Machine-learning estimates for possibly hypothetical materials (not simulated directly).

* Fm-3m Au(111) on Pna21 ZnCl2(110): ML-r2SCAN+rVV10 with HSE06 band edges (remark: this method failed a lab check) electron Schottky barrier 2.58 eV
* cubic CdS(100) on top of rhombohedral Ba3As2O8(01-15): ML-r2SCAN+rVV10 with HSE06 band edges hole barrier from the film into the substrate 2.19 eV
* ScIn(PS4)2 (space group C2/m, monoclinic), neutral S monovacancy, S-rich limit: ML-hybrid DFT (HSE06) ΔEf 1.19 eV
* Y2Al2Ge2C (space group I4/mmm, tetragonal): ML-DFT (r2SCAN) plasma frequency 2.16 eV
* tetragonal MgGeAs2(100)/hexagonal K3Bi(0001) interface: ML-r2SCAN+rVV10 (remark: this method failed a lab check) work per unit area to separate the interface into two free surfaces 0.78 J m-2
* Ca3Nb2O8(0001) surface (space group R-3m, rhombohedral), from the bulk band edges: ML-DFT (r2SCAN) E_vac − E_VBM 4.94 eV
* film of TiOs on 3C-SiC(001): ML-DFT (r2SCAN) interfacial energy per unit area (γ_int) 1.93 J m-2
* KNi2AlO6 (space group P63/m): ML-r2SCAN+U ΔHf -1.65 eV per atom
* Sr2ZnH2O2 (space group I4/mmm, tetragonal): ML-hybrid DFT (HSE06) ΔHf -1.55 eV per atom
* Be3Hf gate on a-Al2O3, with 4.5 O/nm² at the interface: ML-DFT (r2SCAN) (remark: a learned potential made the glass) W_sep (unrelaxed) 2.71 J m-2
* Ge2TeSe (space group Pm), interstitial B: an ML model of the study of a defect (r2SCAN+rVV10, against HSE06's band edges) (remark: further charges may be stable) mid-gap defect formation energy in the most favourable chemical-potential limit 2.77 eV
* HgAsO2 (space group Cmce): ML-r2SCAN+U+rVV10 predicted band gap 1.80 eV